# Learned estimates of DFT results for known or invented materials

La2CuS4 (space group P21/c) by ML-r2SCAN → electronic part of the relative permittivity (ε_el) 7.55